Ba8RhAs3Cl4 (R-3m) / ML-r²SCAN+rVV10 / CBM effective mass 1.1 mₑ